Surrogate-model predictions

Q: What does estimated HSE06 hybrid DFT give for the Ga_Si–Mn_Si center in β-Si3N4?
A: The binding energy E_b for n-type limit, E_F = E_c (positive if bound) is -1.22 eV.

Task: estimate the estimated HSE06 hybrid DFT result for Cl on N's site next to interstitial Be in wurtzite GaN in P63mc.
Answer: binding energy E_b for Cl_N^{0} + Be_i^{2+} -> (Cl_N–Be_i)^{2+} (positive if bound) 0.31 eV

Task: estimate the surrogate HSE06 hybrid DFT result for the P_Zn–Sn_Zn center in indium gallium zinc oxide (InGaZnO4) in P2/m (an ordered alloy).
Answer: binding energy E_b for P_Zn^{1+} + Sn_Zn^{1+} + e⁻ -> (P_Zn–Sn_Zn)^{1+} (positive if bound) 0.19 eV

Task: estimate the ML-HSE06 hybrid DFT result for the N_P–Na_i center in zinc-blende GaP in F-43m.
Answer: binding energy E_b for N_P^{0} + Na_i^{1+} -> (N_P–Na_i)^{1+} (positive if bound) -0.03 eV

Task: estimate the ML-estimated HSE06 hybrid DFT result for the H_i–Na_i center in c-In2O3.
Answer: binding energy E_b for E_F = E_v + E_g/2 (positive if bound) -0.21 eV

Task: estimate the estimated HSE06 hybrid DFT result for the Be_Si–Zr_Si center in quartz (SiO2) in P3221.
Answer: binding energy E_b for Be_Si^{2-} + Zr_Si^{0} -> (Be_Si–Zr_Si)^{2-} (positive if bound) 0.27 eV

Q: What does estimated HSE06 hybrid DFT give for the Cl_i–K_i center in corundum (Al2O3)?
A: The binding energy E_b for neutral pair from neutral constituents (positive if bound) is 4.4 eV.

Q: What does ML-HSE06 hybrid DFT give for La on Zr's site next to Li on Zr's site in HfZrO4 in Pc (an ordered alloy)?
A: The binding energy E_b for La_Zr^{0} + Li_Zr^{0} -> (La_Zr–Li_Zr)^{0} (positive if bound) is 1.36 eV.

Q: What does ML-predicted HSE06 hybrid DFT give for the O_N–Y_Al center in wurtzite AlN?
A: The binding energy E_b for neutral pair from neutral constituents (positive if bound) is 0.92 eV.

Q: What does ML-predicted HSE06 hybrid DFT give for the Mn_Ga–Sr_Ga center in zinc-blende GaSb in F-43m?
A: The binding energy E_b for Mn_Ga^{1-} + Sr_Ga^{1-} -> (Mn_Ga–Sr_Ga)^{2-} (positive if bound) is -0.16 eV.

Q: What does estimated HSE06 hybrid DFT give for the Cd_Sc–Re_Sc center in cubic Sc2O3?
A: The binding energy E_b for Cd_Sc^{0} + Re_Sc^{3+} -> (Cd_Sc–Re_Sc)^{3+} (positive if bound) is 0.25 eV.

Task: estimate the ML-predicted HSE06 hybrid DFT result for Hf on Ga's site next to interstitial Li in β-Ga2O3 in C2/m.
Answer: binding energy E_b for Hf_Ga^{1+} + Li_i^{1+} -> (Hf_Ga–Li_i)^{2+} (positive if bound) -0.39 eV

Q: What does ML-HSE06 hybrid DFT give for P on C's site next to Pt on Si's site in 4H-SiC in P63mc?
A: The binding energy E_b for P_C^{1+} + Pt_Si^{2-} -> (P_C–Pt_Si)^{1-} (positive if bound) is 1.54 eV.

Q: What does surrogate HSE06 hybrid DFT give for the Be_Zn–Cr_i center in zinc-blende ZnSe in F-43m?
A: The binding energy E_b for neutral pair from neutral constituents (positive if bound) is 0.22 eV.

Task: estimate the surrogate HSE06 hybrid DFT result for the Na_Hf–Zr_Hf center in monoclinic HfO2.
Answer: binding energy E_b for n-type limit, E_F = E_c (positive if bound) -0.04 eV

Q: What does surrogate HSE06 hybrid DFT give for the O_Se–O_Se center in 2H-WSe2 in P63/mmc?
A: The binding energy E_b for O_Se^{0} + O_Se^{0} -> (O_Se–O_Se)^{0} (positive if bound) is 0.16 eV.

Q: What does ML-predicted HSE06 hybrid DFT give for the Pt_Si–N_i center in diamond cubic Si?
A: The binding energy E_b for Pt_Si^{1-} + N_i^{0} -> (Pt_Si–N_i)^{1-} (positive if bound) is 1.62 eV.

Task: estimate the estimated HSE06 hybrid DFT result for the N_O–Ti_Ge center in α-quartz GeO2 in P3121.
Answer: binding energy E_b for N_O^{2+} + Ti_Ge^{1+} -> (N_O–Ti_Ge)^{3+} (positive if bound) 0.81 eV

Task: estimate the ML-estimated HSE06 hybrid DFT result for the S_O–Fe_i center in periclase (MgO).
Answer: binding energy E_b for neutral pair from neutral constituents (positive if bound) 0.3 eV

Task: estimate the surrogate HSE06 hybrid DFT result for the Mg_Zr–O_i center in monoclinic ZrO2 in P21/c.
Answer: binding energy E_b for Mg_Zr^{2-} + O_i^{0} -> (Mg_Zr–O_i)^{2-} (positive if bound) 0.47 eV

Q: What does ML-estimated HSE06 hybrid DFT give for the Ca_Zn–Se_O center in B4 ZnO?
A: The binding energy E_b for neutral pair from neutral constituents (positive if bound) is -0.27 eV.

Task: estimate the ML-predicted HSE06 hybrid DFT result for the Br_Te–In_Cd center in cubic CdTe.
Answer: binding energy E_b for Br_Te^{1+} + In_Cd^{1+} + 2 e⁻ -> (Br_Te–In_Cd)^{0} (positive if bound) 0.06 eV

Task: estimate the ML-predicted HSE06 hybrid DFT result for the complex formed by Pd on the Ge site and vanadium on the Si site in zinc-blende Si0.5Ge0.5 (an ordered alloy).
Answer: binding energy E_b for Pd_Ge^{1-} + vanadium_Si^{0} -> (Pd_Ge–vanadium_Si)^{1-} (positive if bound) 0.87 eV

Task: estimate the ML-HSE06 hybrid DFT result for Ga on P's site next to interstitial O in zinc-blende InP in F-43m.
Answer: binding energy E_b for E_F = E_v + E_g/2 (positive if bound) 0.44 eV